A machine-learned model estimated all of the following values to approximate the stated functional; they are not calculations or measurements. Some random noise has been added.

According to ML-estimated HSE06, the pairing energy (neutral pair from neutral constituents, energy released on pairing) for the Cd-Fe pair (Cd_Ce–Feᵢ) in fluorite CeO₂ equals about 3.91 eV.
Using ML-estimated HSE06, we find that the binding energy Eb (neutral pair from neutral constituents, > 0 is attractive) for the chlorine–platinum complex (ClGe–PtGe) in α-germanium is about 1.6 eV.
ML-estimated HSE06 puts the association energy (neutral pair from neutral constituents, positive if bound) for Bi_{Ge}–N_{Si} in zinc-blende Si₀.₅Ge₀.₅ (alloy in an ordered configuration) at about 1.6 eV.
Modelling the Cl_Si–B_i complex in diamond cubic Si (Fd-3m, No. 227) with ML-estimated HSE06, one finds that the binding energy (positive if they attract) (between neutral defects) is 4.0 eV.
ML-estimated HSE06 | diamond cubic Si (Fd-3m) containing the Au interstitial attached to a dopant-vacancy complex of composition GeV (remark: all defects neutral) | binding energy of the added interstitial | about 5.4 eV
Property: segregation energy per atom (most stable interface position minus a position inside the semiconductor); system: an interface between Au and Ge(111) containing B substituting for Ge (remark: an idealized interface); ML-estimated r2SCAN value: -0.06 eV.
For a substitutional Bi atom at the Ge(100) face beneath a layer of PdGe (remark: an idealized interface), the segregation energy (negative when the best interface site is more stable than a site inside the semiconductor) at the ML-estimated r2SCAN level of theory is -1.4 eV.
Checked the ML-estimated r2SCAN segregation energy for the CaGe/Si(100) interface with the B_i defect (remark: an idealized interface) and got -2.6 eV.
With the ML-estimated r2SCAN functional, the relaxed film-substrate work of separation for Ag(111) deposited over 5.2 atoms/nm² of Ti on Ta-terminated TaB₂(0001) (aluminium diboride structure) (remark: not checked against measurements) works out to 2.9 J m⁻².
